{"formula": "cubic CaZn₂₆O₂₇", "sg": "F4̄3m", "xc": "ML-HSE06 hybrid DFT", "magnetic moment [μB/atom]": 0.000}
{"formula": "monoclinic Li₄PaSe₄", "sg": "C2/m", "xc": "ML-r2SCAN meta-GGA", "magnetic moment [μB/atom]": 0.001}